These calculated values have been blurred a little, so none is exact

- monoclinic HfO2 [P21/c], lanthanum atom occupying a hafnium site next to tungsten in place of one hafnium atom: approximate HSE06 reaction energy gain for La_Hf(-1) + W_Hf(+2) → La_Hf–W_Hf(+1) 0.66 eV
- bixbyite In2O3, nearest-neighbor pair of silicon in place of one indium atom and magnesium on the indium site: approximate HSE06 (remark: the host may rearrange around Mg_In–Si_In(+2); the host may rearrange around Mg_In(+1)) energy lowering upon pairing, Mg_In(+1) + Si_In(+1) → Mg_In–Si_In(+2) 0.91 eV
- β-Ga2O3 [C2/m], carbon in place of one oxygen atom paired with chlorine in place of one oxygen atom: approximate HSE06 (remark: C_O–Cl_O(+5) may not be converged; the host may rearrange around C_O–Cl_O(+5); C_O(+5) may not be converged) complex binding energy with E_F at the host's own trapped hole's level -1.09 eV
- 2H-AlN, B on Al's site next to Li on Al's site: approximate HSE06 (remark: the host may rearrange around B_Al–Li_Al(+1)) binding energy of the pair in charge state +1 0.49 eV
- HfZrO4 [Pc], complex of N at an O site and Ta at a Hf site, an ordered alloy: approximate HSE06 (remark: some electrons of N_O–Ta_Hf(-4) may be the host's own; some electrons of Ta_Hf(-3) may be the host's own) binding energy (positive if they attract) (N_O(-1) + Ta_Hf(-3) → N_O–Ta_Hf(-4)) -0.37 eV
- monoclinic ZrO2, Nb on Zr's site next to Si on Zr's site: approximate HSE06 (remark: some electrons of Si_Zr(-2) may be the host's own) equilibrium binding energy at the conduction band's bottom -0.03 eV
- zircon-type HfSiO4, P_Si-P_Si complex: approximate HSE06 energy lowering upon pairing, P_Si(+1) + P_Si(+1) → P_Si–P_Si(+2) -0.2 eV
- diamond cubic Si, C on Si's site next to interstitial Li: approximate HSE06 defect-pair binding energy for C_Si(0) + Li_i(+1) → C_Si–Li_i(+1) -0.35 eV
- germanium, S on the Ge sublattice directly beside Bi substituting for Ge: approximate HSE06 complex binding energy, Bi_Ge(+1) + S_Ge(0) + 2 e⁻ → Bi_Ge–S_Ge(-1) 1.09 eV
- 4H-SiC [P63mc], carbon vacancy beside boron on the carbon site: approximate HSE06 charge-conserving binding energy for B_C(-1) + v_C(0) → B_C–v_C(-1) 0.92 eV
- hexagonal La2O3, Si_La-Y_La complex: approximate HSE06 binding energy (positive if they attract) (between neutral defects) -0.45 eV
- wurtzite GaN, complex of cadmium replacing a gallium atom and lithium substituting for gallium: approximate HSE06 binding energy (positive if they attract) (Cd_Ga(-1) + Li_Ga(-2) → Cd_Ga–Li_Ga(-3)) -0.63 eV